Machine-learning estimates, not calculations

At the ML-predicted r²SCAN+rVV10 level, MoSi2(001) deposited on CuAl2(101) shows a work of separation per unit area of 2.46 J/m².